Predictions of a model fitted to DFT for materials that may not exist (not simulated directly)

Task: estimate the ML-r2SCAN+rVV10 result for bilayer NbSeS (remark: this method failed a lab check).
Answer: work of separation 0.370 J/m²

Task: estimate the ML-r2SCAN+rVV10 result for bilayer ZrBi2 (remark: this method failed a lab check).
Answer: work of separation 0.425 J/m²

Task: estimate the ML-r2SCAN+rVV10 result for bilayer CoTe2 (remark: this method failed a lab check).
Answer: work of separation 0.786 J/m²

Q: What does ML-r2SCAN+rVV10 give for bilayer AlTaSe3 (remark: this method failed a lab check)?
A: The work of separation is 0.292 J/m².

Q: What does ML-r2SCAN+rVV10 give for bilayer NiSSe (remark: this method failed a lab check)?
A: The work of separation is 0.467 J/m².

Q: What does ML-r2SCAN+rVV10 give for bilayer SiSb2Te4 (remark: this method failed a lab check)?
A: The work of separation is 0.329 J/m².

Task: estimate the ML-r2SCAN+rVV10 result for bilayer CsHg5Cl11 (remark: this method failed a lab check).
Answer: work of separation 0.375 J/m²

Q: What does ML-r2SCAN+rVV10 give for bilayer IrNiTe4 (remark: this method failed a lab check)?
A: The work of separation is 0.747 J/m².

Q: What does ML-r2SCAN+rVV10 give for bilayer CrSiTe3 (remark: this method failed a lab check)?
A: The work of separation is 0.274 J/m².

Task: estimate the ML-r2SCAN+rVV10 result for bilayer Tl2Te5 (remark: this method failed a lab check).
Answer: work of separation 0.368 J/m²

Q: What does ML-r2SCAN+rVV10 give for bilayer YTe2Se (remark: this method failed a lab check)?
A: The work of separation is 0.387 J/m².

Q: What does ML-r2SCAN+rVV10 give for bilayer Bi3SiTe6 (remark: this method failed a lab check)?
A: The work of separation is 0.298 J/m².

Q: What does ML-r2SCAN+rVV10 give for bilayer HfTe2 (remark: this method failed a lab check)?
A: The work of separation is 0.310 J/m².

Task: estimate the ML-r2SCAN+rVV10 result for bilayer NiBr2 (remark: this method failed a lab check).
Answer: work of separation 0.220 J/m²

Q: What does ML-r2SCAN+rVV10 give for bilayer VFeO4 (remark: this method failed a lab check)?
A: The work of separation is 0.421 J/m².

Task: estimate the ML-r2SCAN+rVV10 result for bilayer BiCuAs2Te6 (remark: this method failed a lab check).
Answer: work of separation 0.350 J/m²

Task: estimate the ML-r2SCAN+rVV10 result for bilayer Nb3SiTe6 (remark: this method failed a lab check).
Answer: work of separation 0.360 J/m²

Task: estimate the ML-r2SCAN+rVV10 result for bilayer GaSnPd (remark: this method failed a lab check).
Answer: work of separation 0.447 J/m²

Task: estimate the ML-r2SCAN+rVV10 result for bilayer Ni2RbTe3 (remark: this method failed a lab check).
Answer: work of separation 0.392 J/m²

Task: estimate the ML-r2SCAN+rVV10 result for bilayer TaS4Cl (remark: this method failed a lab check).
Answer: work of separation 0.259 J/m²

Q: What does ML-r2SCAN+rVV10 give for bilayer SiAs (remark: this method failed a lab check)?
A: The work of separation is 0.257 J/m².

Task: estimate the ML-r2SCAN+rVV10 result for bilayer Ni2SbSe2 (remark: this method failed a lab check).
Answer: work of separation 0.492 J/m²

Q: What does ML-r2SCAN+rVV10 give for bilayer Nb2CuTe4 (remark: this method failed a lab check)?
A: The work of separation is 0.414 J/m².

Task: estimate the ML-r2SCAN+rVV10 result for bilayer LiAlP2S6 (remark: this method failed a lab check).
Answer: work of separation 0.230 J/m²